All values below are estimates from a machine-learned model of what the named method would give, not calculations or measurements. Some random noise has been added.

Note on the H interstitial at the interface of Sn (white tin) on SiGe(110) (remark: an idealized interface): segregation energy with surrogate r2SCAN is about -1.25 eV.
The surrogate r2SCAN number for the segregation energy (final minus initial energy as the dopant leaves the semiconductor interior for the best interface site) of substitutional Ga on the Ge site at the junction of VRh3 and Ge(001) (remark: an idealized interface) is about -0.1 eV.
With surrogate r2SCAN, the bulk-to-interface segregation energy for the Zn interstitial at the interface of Ge(110) with an overlayer of TaGe2 (remark: an idealized interface) is about -2.3 eV.
Surrogate r2SCAN segregation energy for Be at a site normally held by Ge at the interface of ZrSi on Ge(001) (remark: an idealized interface): about -0.83 eV.
Surrogate r2SCAN predicts the segregation energy (minimum dopant energy over interface sites minus its energy within the semiconductor) for amorphous Sc2O3 on Si3Ge(001) with the Pd interstitial at the interface (remark: an idealized interface; a learned potential made the glass) to be about -0.53 eV.
Within the surrogate r2SCAN approximation, the interfacial segregation energy (energy at the preferred interface site, taking the semiconductor interior as zero) for Pd at an interstitial site at the interface of Si3Ge(001) with an overlayer of amorphous HfO2 (remark: an idealized interface; a learned potential made the glass) takes the value -0.4 eV.
The surrogate r2SCAN result for the segregation energy (energy change on moving the dopant from inside the semiconductor to its most stable interface site) of C on a host lattice site placed at the TiB-on-Si(001) interface (remark: an idealized interface) is -1.05 eV.
Applied to the Cl interstitial placed at the Ir-on-Si(001) interface (remark: an idealized interface), surrogate r2SCAN gives the interfacial segregation energy as about -3.6 eV.
Density functional theory with surrogate r2SCAN puts the interfacial segregation energy (energy at the preferred interface site, taking the semiconductor interior as zero) for a single Cl interstitial at the interface that Si(001) forms with amorphous SnO2 (remark: an idealized interface; a learned potential made the glass) at -2.9 eV.
Using surrogate r2SCAN, we find that the dopant segregation energy (positive if the dopant prefers the semiconductor interior to every interface site) for P substituting for Si at the boundary between Si(001) and a film of amorphous Ho2Si2O7 (remark: an idealized interface; a learned potential made the glass) is -0.8 eV.
For substitutional Te at the interface of Si(110) with an overlayer of GdSi (remark: an idealized interface), the surrogate r2SCAN segregation energy (energy change on moving the dopant from inside the semiconductor to its most stable interface site) is -3.47 eV.
